Properties predicted by machine learning for possibly hypothetical materials (not calculations):

We ran ML-RPBE on tetragonal Mg2VZn2GaFe2Ni24(001) surface (I-4m2) and found that its ΔE_Cl (RPBE) is -1.5 eV.
When the (110) surface of Rb2Ag5Au5 (Pmmm) is calculated with ML-RPBE, the DFT-RPBE OH adsorption energy is 0.0 eV.